{"compound": "MgZrN2", "space_group": "I41/amd", "system": "(001) surface, from the bulk band edges", "method": "ML-HSE06", "ionisation energy [eV]": 4.72}